Rough figures, taken from calculations and perturbed at random.

For the copper interstitial at the interface between In0.5Al0.5As and the In0.5Ga0.5As(001) substrate (1.44×10¹⁴ per cm²), the dopant energy at the interface relative to that in bulk In0.5Al0.5As at the approximate DFT (r2SCAN) level of theory is 0.0 eV.
Within approximate DFT (r2SCAN), the dopant energy at the interface relative to that in bulk Si0.75Ge0.25 for Si0.75Ge0.25 on (001) Si with Zn substitution for either Ge or Si at the interface (0.84×10¹⁴ per cm²) (remark: the alloy is an ordered stand-in) comes to about 0.01 eV.
If approximate hybrid DFT (HSE06) is used for substitutional Te on the P site at the In0.5Al0.5P/In0.5Ga0.5P(001) interface (1.55×10¹⁴ per cm²), the resulting dopant energy at the interface relative to that in bulk In0.5Ga0.5P is 0.01 eV.
Checked the approximate DFT (r2SCAN) dopant energy at the interface relative to that in bulk In0.5Ga0.5P for Mg incorporated on Ga or In sites at the In0.5Ga0.5P/GaAs(001) heterojunction interface (0.78×10¹⁴ per cm²) and got -0.04 eV.
With the approximate DFT (r2SCAN) functional, the dopant energy at the interface relative to that in bulk Si0.5Ge0.5 for Si0.5Ge0.5 on (111) Si with Mg substitution for either Ge or Si at the interface (1.95×10¹⁴ per cm²) (remark: the alloy is an ordered stand-in) works out to 0.00 eV.
Our approximate hybrid DFT (HSE06) estimate of the dopant energy at the interface relative to that in bulk GaAs for B incorporated on Al or Ga sites at the AlAs/GaAs(001) heterojunction interface (1.56×10¹⁴ per cm²) is about 0.0 eV.
Density functional theory with approximate hybrid DFT (HSE06) puts the energy change on moving the impurity from bulk germanium to the interface for interstitial H at the Ge/Si(001) interface (1.69×10¹⁴ per cm²) at -0.3 eV.
When substitutional Te on the As site at the In0.5Al0.5As/In0.5Ga0.5As(001) interface (1.44×10¹⁴ per cm²) is treated with approximate hybrid DFT (HSE06), the dopant energy at the interface relative to that in bulk In0.5Ga0.5As is about 0.12 eV.
If you need the energy change on moving the impurity from bulk germanium to the interface for substitutional Se on Ge or Si sites at the Ge/Si(110) interface (0.8×10¹⁴ per cm²), approximate DFT (r2SCAN) gives 0.0 eV.
Note that the approximate DFT (r2SCAN) dopant energy at the interface relative to that in bulk GaSb for substitutional N on the Sb site at the InAs/GaSb(001) interface (0.66×10¹⁴ per cm²) is -0.40 eV.
